Machine-learning estimates, not calculations

Calculations on the Li-N pair ($\mathrm{Li_{i}}$–$\mathrm{N_{i}}$) in monoclinic hafnia (P2$_1$/c) with ML-predicted HSE06 yield a pairing energy ($\mathrm{Li_{i}}^{+1}$ + $\mathrm{N_{i}}^{-3}$ -> ($\mathrm{Li_{i}}$–$\mathrm{N_{i}}$)$^{-2}$, energy released on pairing) of 1.29 eV.